Machine-learning estimates for possibly hypothetical materials (not first-principles results):

ML-r²SCAN predicts that YNiV4 (Cmcm) has an imaginary part of the interband dielectric function at 2 eV of 25.2.